Surrogate-model predictions

## CsCl-type TbMg (110) on rhombohedral copper indium oxide (01-12)
ML-r²SCAN+rVV10 results
remark: this method failed a lab check: work of separation
work of separation: 3.02 J/m²

## Fd-3m PrMg2(100) on F-43m HfPdSn(110)
ML-r²SCAN+rVV10 results
remark: this method failed a lab check: work of separation
work of separation: 2.43 J/m²

## I-4 Cu2ZnGeTe4(100) on Pbca PdSe2(001)
ML-r²SCAN+rVV10 results
work of separation: 0.28 J/m²

## ζ-Fe2N-type divanadium carbide (110) on polar orthorhombic zirconia (110)
ML-r²SCAN+rVV10 results
remark: this method failed a lab check: work of separation
work of separation: 3.54 J/m²

## bismuth (0001) in contact with Mg-ended aluminium diboride-structured magnesium diboride (0001)
ML-r²SCAN+rVV10 results
remark: this method has passed no lab check, and failed one on pairs that react
work of separation: 0.98 J/m²

## Im-3m Fe(110) on P63mc Ru7B3(11-20)
ML-r²SCAN+rVV10 results
work of separation: 5.13 J/m²

## cubic BaNbO3 (110) on tetragonal zirconium trialuminide (001)
ML-r²SCAN+rVV10 results
work of separation: 1.61 J/m²

## Pm-3m SrTl(111) on Cmcm CaAg(001)
ML-r²SCAN+rVV10 results
work of separation: 1.35 J/m²

## tetragonal zinc gallium telluride (100) on orthorhombic zinc chloride (100)
ML-r²SCAN+rVV10 results
work of separation: 0.24 J/m²

## P63/mmc Ti3AlC2(0001) on Pm-3m LaPd3(111)
ML-r²SCAN+rVV10 results
work of separation: 3.8 J/m²

## Fm-3m Rb2S(111) on R-3m MgB9N(0001)
ML-r²SCAN+rVV10 results
work of separation: 0.91 J/m²

## P63/mmc Sr(10-11) on P63/mmc Ti(0001)
ML-r²SCAN+rVV10 results
work of separation: 1.76 J/m²